## monoclinic Ir2Y2Te (C2/c), (110) surface plane
ML-r2SCAN results
surface energy: 1.0 J/m2

## SnSi (F-43m), (211) surface
ML-r²SCAN+rVV10 results
surface energy: 1.1 J/m2

## rhombohedral Pt2Li3 (R-3m), (01-15) surface plane
ML-r2SCAN results
surface energy: 1.0 J/m2

## triclinic Al2Mg4CaNa2N6 (P-1), (101) surface plane
ML-r2SCAN results
surface energy: 1.1 J/m2

## monoclinic YSr5O6 (C2/m), (001) surface plane
ML-r2SCAN results
surface energy: 0.6 J/m2

## triclinic Al3Sc3Ba5O14 (P1), (10-1) surface plane
ML-r2SCAN results
surface energy: 1.1 J/m2

## orthorhombic Sn3VLa3 (Pmmn), (001) surface plane
ML-r2SCAN results
surface energy: 0.7 J/m2

## hexagonal ZrTlS2 (P-6m2), (0001) surface plane
ML-r²SCAN+rVV10 results
surface energy: 0.3 J/m2

## monoclinic Au4Pd2Ag3Mg6 (P2/c), (001) surface plane
ML-r2SCAN results
surface energy: 1.0 J/m2

## orthorhombic Hg4Se3S (Pmn2_1), (120) surface plane
ML-r²SCAN+rVV10 results
surface energy: 0.3 J/m2

## Ru2GaAs (Pmn21), (011) surface
ML-r2SCAN results
surface energy: 1.6 J/m2

## orthorhombic Cd11Cs3 (Immm), (011) surface plane
ML-r²SCAN+rVV10 results
surface energy: 0.4 J/m2

## cubic RuAl4MnLi6Cs4 (P-43m), (110) surface plane
ML-r2SCAN results
surface energy: 0.3 J/m2

## monoclinic Zr6Mg2NO5 (C2/m), (010) surface plane
ML-r2SCAN results
surface energy: 1.5 J/m2

## hexagonal RhTiP (P-62m), (10-11) surface plane
ML-r2SCAN results
surface energy: 2.0 J/m2

## BeGeAsP (Cc), (31-1) surface
ML-r²SCAN+rVV10 results
surface energy: 1.2 J/m2

## In2Te (P-3m1), (0001) surface
ML-r2SCAN results
surface energy: 0.2 J/m2

## monoclinic Pt2BaSb2 (P2_1/m), (100) surface plane
ML-r2SCAN results
surface energy: 0.7 J/m2

## monoclinic PdBaO3 (P2_1/c), (11-1) surface plane
ML-r2SCAN results
surface energy: 0.9 J/m2

## monoclinic RbCs2AsSb3 (C2/c), (100) surface plane
ML-r²SCAN+rVV10 results
surface energy: 0.2 J/m2

## monoclinic Ir2Sr2O5 (P2_1/m), (10-1) surface plane
ML-r2SCAN results
surface energy: 0.9 J/m2

## triclinic In16TiSe7S16 (P1), (-111) surface plane
ML-r2SCAN results
surface energy: 0.4 J/m2

## monoclinic MnCe2Se4 (P2_1), (001) surface plane
ML-r²SCAN+rVV10 results
surface energy: 0.7 J/m2

## cubic MoCs3F6 (Fm-3m), (311) surface plane
ML-r2SCAN results
surface energy: 0.3 J/m2